Estimates for ideal, clean interfaces

Calculations on a BeSiN₂(010)/Cs₂P₃(001) junction with ML-r²SCAN+rVV10 yield a W_sep of 0.48 J/m^2.

With ML-r²SCAN+rVV10, we obtain for a Fe₃Al₂Si₄(010)/Nb₃Si₂(110) junction a W_sep of 4.49 J/m^2.

With ML-r²SCAN+rVV10, we obtain for a ZrGe₂(010)/Re(101̄0) junction a W_sep of 4.36 J/m^2.

With ML-r²SCAN+rVV10, we obtain for the CrB-structured VB(111)/Ni(001) interface (remark: this method has passed no lab check, and failed one on pairs that react) a W_sep of 4.86 J/m^2.

With ML-r²SCAN+rVV10, we obtain for a Mg(0001)/SrMg₂Sb₂(101̄1) junction (remark: this method failed a lab check: work of separation) a W_sep of 0.57 J/m^2.

With ML-r²SCAN+rVV10, we obtain for an YCu₅(101̄0)/bcc W(110) junction a W_sep of 3.41 J/m^2.

With ML-r²SCAN+rVV10, we obtain for a V(110)/CuAl(001) junction a W_sep of 3.97 J/m^2.

Calculations on a HfSiO₄(100)/CsF(110) junction with ML-r²SCAN+rVV10 yield a W_sep of 0.78 J/m^2.

With ML-r²SCAN+rVV10, we obtain for the rutile-structured ZnF₂(110)/V(110) interface (remark: this method failed a lab check: a work of adhesion's change between two substrates) a W_sep of 1.64 J/m^2.

With ML-r²SCAN+rVV10, we obtain for a Ni₃Se₂(011̄2)/ZnTe(110) junction (remark: this method failed a lab check: work of separation) a W_sep of 0.98 J/m^2.

Calculations on F-43m AlAs(110) on P4/nmm LaOF(101) with ML-r²SCAN+rVV10 yield a W_sep of 0.8 J/m^2.

With ML-r²SCAN+rVV10, we obtain for P63/mmc PtSn(10-10) on Pm-3m HoRh(110) a W_sep of 2.33 J/m^2.

With ML-r²SCAN+rVV10, we obtain for a Bi₂Te₃(0001)/Rh₂O₃(100) junction a W_sep of 0.97 J/m^2.

With ML-r²SCAN+rVV10, we obtain for a TbTe(100)/FeAl₃Si₂(100) junction a W_sep of 1.12 J/m^2.

Calculations on the TiSi₂(001) (C54 type)/Rh(111) interface with ML-r²SCAN+rVV10 (remark: this method has passed no lab check, and failed one on pairs that react) yield a W_sep of 4.97 J/m^2.

Calculations on Pm-3m NbIr3(100) on P-31m PbSb2O6(10-12) with ML-r²SCAN+rVV10 (remark: this method failed a lab check: work of separation) yield a W_sep of 3.24 J/m^2.

Calculations on the W5Si3-structured Mo₅Si₃(101)/Cu₃Au(111) interface with ML-r²SCAN+rVV10 (remark: this method has passed no lab check, and failed one on pairs that react) yield a W_sep of 3.27 J/m^2.

Calculations on a cubic GeTe(100)/CaMg₂Sb₂(0001) junction with ML-r²SCAN+rVV10 yield a W_sep of 0.71 J/m^2.

Calculations on Pm-3n Mo3Si(110) on R-3m NaInSe2(10-14) with ML-r²SCAN+rVV10 (remark: this method failed a lab check: work of separation) yield a W_sep of 2.17 J/m^2.

With ML-r²SCAN+rVV10, we obtain for a Fe₂B(001)/Ti(0001) junction a W_sep of 5.58 J/m^2.

Calculations on a SnF₄(001)/Cu₂CdGeSe₄(001) junction with ML-r²SCAN+rVV10 yield a W_sep of 0.33 J/m^2.

Calculations on the anti-CdI2-structured Nb₂C(0001)/Al₃Sc(111) interface with ML-r²SCAN+rVV10 (remark: this method has passed no lab check, and failed one on pairs that react) yield a W_sep of 3.86 J/m^2.

Calculations on P-3m1 PtTe2(0001) on I4/mmm Gd2BiO2(101) with ML-r²SCAN+rVV10 yield a W_sep of 0.7 J/m^2.

Calculations on a rhombohedral MoS₂(0001)/Mg₂PN₃(100) junction with ML-r²SCAN+rVV10 yield a W_sep of 0.47 J/m^2.